Estimates for ideal, clean interfaces

formula & theory & remark & work of separation W_sep [J/m2] \\
\hline
Zr3Te (100) [I-4]/LuMg (100) [Pm-3m] & ML-estimated r2SCAN+rVV10 & - & 2.47 \\
V2AlC (0001) [P63/mmc]/MnIr (110) [P4/mmm] & ML-estimated r2SCAN+rVV10 & - & 5.32 \\
I4/mmm TiH2(112) on Fm-3m Cu(111) & ML-estimated r2SCAN+rVV10 & - & 2.35 \\
MgAl2Se4 (0001) [R-3m]/Bi2Te3 (0001) [R-3m] & ML-estimated r2SCAN+rVV10 & - & 0.2 \\
Fm-3m RbBr(100) on P42/mnm FeF2(110) & ML-estimated r2SCAN+rVV10 & - & 0.4 \\
Na (110) [Im-3m]/RbI (100) [Fm-3m] & ML-estimated r2SCAN+rVV10 & this method failed a lab check: work of separation & 0.15 \\
InGaSb2 (001) [P-4m2] [zincblende (100)]/Ar (111) [Fm-3m] & ML-estimated r2SCAN+rVV10 & - & 0.14 \\
Pt3Sn (111)/NaF (110) interface & ML-estimated r2SCAN+rVV10 & this method failed a lab check: a work of adhesion's change between two substrates & 0.78 \\